Surrogate-model predictions

surrogate HSE06 gives one Y atom in place of a host Hf atom and one B atom in place of a host Hf atom on neighbouring sites in monoclinic HfO2 a fixed-charge binding energy (q = 0) of 1.45 eV.
surrogate r2SCAN gives Ga(i)^-1 in SiO2 (α-quartz) a migration enthalpy of 0.7 eV.
ML-HSE06 predicts that interstitial Cr next to interstitial Ni in c-Si has a binding energy (positive if they attract) (Cr_i(0) + Ni_i(0) → Cr_i–Ni_i(0)) of 0.3 eV.
ML-HSE06 predicts that In on Zr's site next to K on Hf's site in Hf0.5Zr0.5O2 in hafnia's polar orthorhombic form, with Hf and Zr in alternate (001) planes has a binding energy of the complex formed via In_Zr(0) + K_Hf(+1) → In_Zr–K_Hf(+1) of 0.59 eV.
ML-predicted HSE06 predicts that the F_Si-Ni_C pair in 4H-SiC (remark: shallow levels aren't counted) has a ε(0/-1) referenced to the valence band edge of 1.85 eV.
ML-predicted HSE06 predicts that H(i) carrying total charge -1 in crystalline InGaZnO4, with Ga and Zn ordered in rows has a rate-limiting migration barrier of 0.96 eV.